crystal, space group, theory, remark, r2SCAN gap with the coupling [eV]
rhombohedral Sb2Se2S, #166, ML-r2SCAN + SOC, -, 0.1
tetragonal ThNCl, #129, ML-r2SCAN + SOC, -, 2.9
KMgAsSe3, Cmc21, ML-r2SCAN + SOC, -, 1.7
monoclinic FeSc2PtO6, #14, ML-r2SCAN + SOC, -, 1.2
monoclinic Si12H8Ag2N4, #15, ML-r2SCAN + SOC, -, 0.9
trigonal K3Tl(SO4)2, #164, ML-r2SCAN + SOC, -, 4.3
Ra3Pa2O6S2, R-3m, ML-r2SCAN + SOC, -, 2.5
trigonal Cs3LuV2O8, #164, ML-r2SCAN + SOC, -, 3.8
SrMg2FeH8, P-3m1, ML-r2SCAN + SOC, -, 2.2
rhombohedral ordered NaBr0.625Cl0.375, #166, ML-r2SCAN + SOC, -, 5.1
Ra8SrHg3Te4O24, Cmc21, ML-r2SCAN + SOC, -, 1.7
triclinic C18H14ON2, #2, ML-r2SCAN + SOC, -, 2.5
K4CaU3O12, Cm, ML-r2SCAN + SOC, -, 1.8
trigonal Rb3BiSb2O6, #164, ML-r2SCAN + SOC, -, 1.3
trigonal Bi4SiSe7, #164, ML-r2SCAN + SOC, -, 0.1
triclinic In8H8Cl2CuNO2, #2, ML-r2SCAN + SOC, -, 1.1
rhombohedral PrBi3O6, #148, ML-r2SCAN + SOC, 4f levels left out, 2.6
triclinic C6H12O8·H2O, #2, ML-r2SCAN + SOC, -, 5.1
orthorhombic PHO2, #33, ML-r2SCAN + SOC, -, 6.5
monoclinic Sr2Mg3F10, #12, ML-r2SCAN + SOC, -, 8.0
monoclinic Ca3Hf2SnN6, #12, ML-r2SCAN + SOC, -, 1.6
N12H12FeS, C2, ML-r2SCAN + SOC, -, 1.9
triclinic Y2Lu2TeSeO4, #2, ML-r2SCAN + SOC, -, 1.6
orthorhombic KMg2SbH2, #63, ML-r2SCAN + SOC, -, 1.9
monoclinic KGaTi2O6, #15, ML-r2SCAN + SOC, -, 4.1
Sn2MoO4(PO4)2, Pbcn, ML-r2SCAN + SOC, -, 3.6
C18H20Au2N8, P-1, ML-r2SCAN + SOC, -, 3.1
monoclinic La2SnBr8, #12, ML-r2SCAN + SOC, -, 2.7
triclinic TaP4S6Cl5, #2, ML-r2SCAN + SOC, -, 2.2
monoclinic Na3Sb2AcTe6, #12, ML-r2SCAN + SOC, -, 1.4
Pt8CrO4(SO4)7, P1, ML-r2SCAN + SOC, -, 0.7
orthorhombic H2Zr2O3F4, #43, ML-r2SCAN + SOC, -, 5.2